A fitted model's guesses for possibly hypothetical materials.

With ML-r²SCAN, we obtain for N dissolved in Al at 650 K a free energy of grain boundary segregation of -0.34 eV.
With ML-r²SCAN, we obtain for Ta in Ru at 800 K a free energy of grain boundary segregation of -0.25 eV.
With ML-r²SCAN, we obtain for O in Al at 550 K a free energy of grain boundary segregation of -0.33 eV.
With ML-r²SCAN, we obtain for F dissolved in Mo at 900 K a free energy of grain boundary segregation of -2.62 eV.
With ML-r²SCAN, we obtain for Ni dissolved in Au at 800 K a free energy of grain boundary segregation of -0.17 eV.
Calculations on Nb dissolved in Ni at 500 K with ML-r²SCAN yield a free energy of grain boundary segregation of -0.62 eV.
With ML-r²SCAN, we obtain for Mg in Ag at 800 K a free energy of grain boundary segregation of -0.13 eV.
With ML-r²SCAN, we obtain for Mg in Cu at 700 K a free energy of grain boundary segregation of -0.45 eV.
With ML-r²SCAN, we obtain for As dissolved in Ti at 750 K a free energy of grain boundary segregation of -0.46 eV.
Calculations on Bi dissolved in Pd at 750 K with ML-r²SCAN yield a free energy of grain boundary segregation of -0.39 eV.
Calculations on Rh in Pt at 650 K with ML-r²SCAN yield a free energy of grain boundary segregation of 0.07 eV.
Calculations on Ta dissolved in Al at 750 K with ML-r²SCAN yield a free energy of grain boundary segregation of -0.31 eV.